Surrogate-model predictions

With ML-HSE06, we obtain for interstitial H adjacent to a Ca atom occupying an In lattice site in bixbyite diindium trioxide in Ia3̄, No. 206 (remark: shallow levels aren't counted) a (+1/0) defect level above the top of the valence band of 0.33 eV.

Calculations on a Zn atom occupying a Si lattice site adjacent to a Fe atom occupying a Si lattice site in β-trisilicon tetranitride with ML-HSE06 (remark: shallow levels aren't counted) yield a (-3/-4) defect level above the top of the valence band of 4.92 eV.

With ML-HSE06, we obtain for interstitial Cu adjacent to substitutional Pt in diamond cubic elemental silicon (remark: shallow levels aren't counted) a (+1/0) defect level above the top of the valence band of 0.47 eV.

With ML-predicted HSE06, we obtain for an In vacancy adjacent to a Ga atom occupying an In lattice site in cubic indium monophosphide in F4̄3m, No. 216 (remark: shallow levels aren't counted) a (0/-1) defect level above the top of the valence band of 0.6 eV.

With surrogate HSE06, we obtain for interstitial Mn adjacent to a Ta atom occupying a Hf lattice site in hafnium zirconate (HfZrO₄) in Pc, No. 7 (alloy with ordered site occupancy) (remark: shallow levels aren't counted) a (+4/+3) defect level above the top of the valence band of 2.08 eV.

With ML-predicted HSE06, we obtain for Ba on Zr's site next to Mg on Zr's site in monoclinic ZrO2 in P21/c (remark: shallow levels aren't counted) a (-2/-4) defect level above the top of the valence band of 2.48 eV.

Calculations on interstitial Cu adjacent to an Y atom occupying a B lattice site in cubic boron monoarsenide in F4̄3m, No. 216 with estimated HSE06 (remark: shallow levels aren't counted) yield a (+1/-1) defect level above the top of the valence band of 1.71 eV.

With surrogate HSE06, we obtain for interstitial Be adjacent to a S atom occupying an O lattice site in hafnium(IV) oxide (HfO₂) in Pca2₁, No. 29 (remark: shallow levels aren't counted) a (+2/0) defect level above the top of the valence band of 4.27 eV.

Calculations on P on Ga's site next to Re on Ga's site in β-Ga2O3 in C2/m with ML-estimated HSE06 (remark: shallow levels aren't counted) yield a (+5/+4) defect level above the top of the valence band of 1.04 eV.

With ML-HSE06, we obtain for interstitial F adjacent to a N atom occupying an O lattice site in hafnium(IV) silicate (HfSiO₄) in I4₁/amd, No. 141 (remark: shallow levels aren't counted) a (+1/0) defect level above the top of the valence band of 2.05 eV.

With surrogate HSE06, we obtain for interstitial Fe adjacent to a Na atom occupying a Cd lattice site in zincblende cadmium(II) telluride in F4̄3m, No. 216 (remark: shallow levels aren't counted) a (+1/0) defect level above the top of the valence band of 0.71 eV.

Calculations on a Si atom occupying a Sn lattice site adjacent to a N atom occupying an O lattice site in rutile tin(IV) oxide with ML-HSE06 (remark: shallow levels aren't counted) yield a (+4/+3) defect level above the top of the valence band of 0.82 eV.

Calculations on an In atom occupying an Al lattice site adjacent to a Fe atom occupying an Al lattice site in theta-aluminum(III) oxide in C2/m, No. 12 with ML-HSE06 (remark: shallow levels aren't counted) yield a (-1/-2) defect level above the top of the valence band of 6.45 eV.

Calculations on interstitial H adjacent to an O vacancy in alpha-quartz silicon(IV) oxide in P3₂21, No. 154 with surrogate HSE06 (remark: shallow levels aren't counted) yield a (0/-1) defect level above the top of the valence band of 5.58 eV.

Calculations on interstitial Fe adjacent to a Ti atom occupying a Si lattice site in 4H-carborundum with ML-predicted HSE06 (remark: shallow levels aren't counted) yield a (0/-1) defect level above the top of the valence band of 2.92 eV.

Calculations on interstitial Ni adjacent to interstitial Cl in hexagonal lanthanum sesquioxide with surrogate HSE06 (remark: shallow levels aren't counted) yield a (+2/+1) defect level above the top of the valence band of 2.27 eV.

Calculations on a Ca atom occupying a B lattice site adjacent to an Al atom occupying a B lattice site in h-boron nitride with surrogate HSE06 (remark: shallow levels aren't counted) yield a (0/-1) defect level above the top of the valence band of 2.41 eV.

Calculations on interstitial N adjacent to a N atom occupying an O lattice site in zircon (ZrSiO₄) with surrogate HSE06 (remark: shallow levels aren't counted) yield a (-2/-3) defect level above the top of the valence band of 5.61 eV.

Calculations on N on O's site next to interstitial Ni in rutile GeO2 in P42/mnm with ML-predicted HSE06 (remark: shallow levels aren't counted) yield a (+2/+1) defect level above the top of the valence band of 0.95 eV.

With ML-predicted HSE06, we obtain for As on Zn's site next to B on Zn's site in zinc-blende ZnS in F-43m (remark: shallow levels aren't counted) a (+2/0) defect level above the top of the valence band of 1.7 eV.

With ML-HSE06, we obtain for Ga on N's site next to Sn on Al's site in wurtzite AlN in P63mc (remark: shallow levels aren't counted) a (0/-1) defect level above the top of the valence band of 3.81 eV.

With ML-predicted HSE06, we obtain for substitutional N adjacent to substitutional Cl in carbon (C) in Fd3̄m, No. 227 (remark: shallow levels aren't counted) a (+2/+1) defect level above the top of the valence band of 1.88 eV.

Calculations on a Sn atom occupying a Ti lattice site adjacent to an Al atom occupying a Ti lattice site in tetragonal strontium titanium trioxide in I4/mcm, No. 140 with surrogate HSE06 (remark: shallow levels aren't counted) yield a (+1/-1) defect level above the top of the valence band of 0.43 eV.

Calculations on Cl on O's site next to interstitial Fe in wurtzite ZnO in P63mc with ML-HSE06 (remark: shallow levels aren't counted) yield a (+3/+2) defect level above the top of the valence band of 0.76 eV.

Calculations on interstitial vanadium adjacent to a N vacancy in wurtzite gallium mononitride in P6₃mc, No. 186 with estimated HSE06 (remark: shallow levels aren't counted) yield a (+4/+3) defect level above the top of the valence band of 0.37 eV.

Calculations on a La atom occupying a Si lattice site adjacent to an As atom occupying a N lattice site in sinoite (disilicon dinitride oxide) with ML-estimated HSE06 (remark: shallow levels aren't counted) yield a (0/-1) defect level above the top of the valence band of 2.85 eV.

Calculations on a Zr atom occupying an In lattice site adjacent to a Sn atom occupying a Zn lattice site in indium gallium zinc oxide (InGaZnO₄) in P2/m, No. 10 (alloy with ordered site occupancy) with estimated HSE06 (remark: shallow levels aren't counted) yield a (+2/+1) defect level above the top of the valence band of 2.92 eV.

Calculations on interstitial vanadium adjacent to a W atom occupying a Ti lattice site in anatase titanium(IV) oxide in I4₁/amd, No. 141 with surrogate HSE06 (remark: shallow levels aren't counted) yield a (+5/+4) defect level above the top of the valence band of 2.5 eV.

Calculations on interstitial N adjacent to a Nb atom occupying a Sc lattice site in cubic scandium sesquioxide with surrogate HSE06 (remark: shallow levels aren't counted) yield a (-1/-2) defect level above the top of the valence band of 4.83 eV.